# Neural-network predictions for possibly hypothetical materials (not first-principles results)

double perovskite Sr2YSbO6, bismuth on the oxygen site; ML-DD-RSH-CAM (remark: further charges may be stable); (0/-1) acceptor level above the valence band 4.8 eV
a-Si0.56Al0.25B0.19O0.712N0.712; ML-r2SCAN+rVV10 (remark: a learned potential made the glass); formation energy per atom -1.9 eV per atom
Be2Si2As3P (space group C2, #5), manganese on the beryllium site; ML-r2SCAN with HSE06 band edges (remark: further charges may be stable); (0/-1) acceptor level above the valence band 1.7 eV
Cs8NdAlTeSe6 (space group P-1, #2); ML-DFT (r2SCAN); elastic shear modulus 5 GPa
LaNbO (lanthanum niobium oxide) (space group P4/nmm, #129); ML-DFT (r2SCAN); formation energy -2.0 eV per atom
intermetallic TaNi4Au (space group F-43m, #216); ML-DFT (r2SCAN); incompressibility 242 GPa
manganese in tungsten at 600 K; ML-DFT (r2SCAN); free energy of grain boundary segregation -0.7 eV
Sr10Cu4Ru3O18 (strontium copper ruthenium oxide) (space group Pmmm, #47), Sr–Cu antisite pair, charge: 0; ML-DFT (r2SCAN); defect formation energy E_form of a closely spaced antisite pair 2.6 eV
CaF2(110)/Ba3Nb2O8(0001) junction; ML-r2SCAN+rVV10 (remark: this method failed a lab check); W_sep 1.0 J/m2
TaS2(0001)/BaPdS2(110) interface; ML-r2SCAN+rVV10 with HSE06 band edges (remark: this method failed a lab check); n-type Schottky barrier height 0.7 eV
GeAsSe(001) on top of P2O5(100); ML-r2SCAN+rVV10 with HSE06 band edges; VBM of GeAsSe relative to P2O5 5.0 eV
Sr3SnO(100)/HgPo(100) junction; ML-r2SCAN+rVV10 (remark: this method failed a lab check); W_sep 1.6 J/m2
BaCaRh (space group Cmcm); ML-r2SCAN+rVV10; elastic shear modulus 10 GPa
MgZnSiO4 (space group P3, #143); ML-DFT (r2SCAN); predicted band-gap energy 4.1 eV
Mg4ZnIn4Fe2Ir3 (space group I4/mmm, #139); ML-DFT (r2SCAN); resistivity ρ at 300 K 40 uOhm cm
Ca2Ru3O8 (space group C2/m), neutral O vacancy, O-rich; ML-DFT (r2SCAN); formation enthalpy 3.4 eV
In0.6875Al0.3125P0.875Sb0.125/In0.1875Al0.8125P interface, (110) orientation, at the in-plane lattice constant of InP; ML-HSE06 with spin–orbit coupling (remark: this method failed a lab check); CBM of In0.1875Al0.8125P relative to In0.6875Al0.3125P0.875Sb0.125 -0.1 eV
intermetallic Ga6FeCoRh3 (space group P4/mmm, #123); ML-DFT (r2SCAN); resistivity ρ at 300 K 15 uOhm cm
SiO2/HfO2 (amorphous, oxide dipole layer with Tm/C = 75/25); ML-DFT (r2SCAN) (remark: a learned potential made the glass; this method failed a lab check; the HfO2 is largely crystalline); ΔVt -0.29 V
intermetallic Sr6IrZn (space group C2/m, #12); ML-hybrid DFT (HSE06); predicted band-gap energy 0.0 eV
amorphous 53HfO2·36.5ZnO·10.5La2O3; ML-r2SCAN+rVV10 (remark: a learned potential made the glass); elastic modulus 112 GPa
ThRh3(100)/MgGeAs2(001) junction; ML-r2SCAN+rVV10 (remark: this method failed a lab check); W_sep 3.6 J/m2
Zr3N4 (space group I-43d), (611) surface, from the bulk band edges; ML-hybrid DFT (HSE06); IP 3.7 eV
Cmcm TiSi2(001) on C2/m Y2Si2O7(110); ML-r2SCAN+rVV10 (remark: this method failed a lab check); W_sep 1.0 J/m2